Formula & Symmetry & Method & Atomisation energy per atom [eV atom⁻¹] \\
\hline
Ca2MgPd3P4 & P-4m2 & ML-r2SCAN & 4.04 \\